Properties predicted by machine learning for known or invented materials

* V7Ti2In7O32 (space group P1): ML-r²SCAN mean atomic volume 12.8 A^3/atom
* CuV2Ti2HfO13 (space group C2/c): ML-r²SCAN mean atomic volume 12.2 A^3/atom
* Pb4FeIn7O8 (space group I4/mmm): ML-r2SCAN+rVV10 mean atomic volume 18.3 A^3/atom
* CrScO4F (space group P212121): ML-r2SCAN+rVV10 mean atomic volume 12.8 A^3/atom
* Sc3AsPd2 (space group R-3m): ML-r²SCAN mean atomic volume 19.0 A^3/atom
* Pb2K2Te3 (space group I213): ML-r2SCAN+rVV10 mean atomic volume 39.1 A^3/atom
* Y8Ta4Si6Ge3 (space group Cm): ML-r²SCAN mean atomic volume 20.7 A^3/atom
* SnGe5Se8 (space group P-42m): ML-r2SCAN+rVV10 mean atomic volume 26.5 A^3/atom